Estimates for ideal, clean interfaces

{"compound": "tetragonal MnGa(001) on top of tetragonal Ta2Ni(211)", "method": "ML-predicted r²SCAN+rVV10", "work of separation W_sep [J/m²]": 4.6}
{"compound": "hexagonal Mg(10-10) on top of rhombohedral AgScO2(01-12)", "method": "ML-predicted r²SCAN+rVV10", "remark": "this method failed a lab check: work of separation", "work of separation W_sep [J/m²]": 1.4}
{"compound": "P63/mcm Mn5Ge3(10-10) on F-43m InP(110)", "method": "ML-predicted r²SCAN+rVV10", "remark": "this method failed a lab check: work of separation", "work of separation W_sep [J/m²]": 1.4}
{"compound": "Be(0001)/Al2O3(11−20) (corundum type) interface", "method": "ML-predicted r²SCAN+rVV10", "remark": "this method failed a lab check: a work of adhesion's change between two substrates", "work of separation W_sep [J/m²]": 1.2}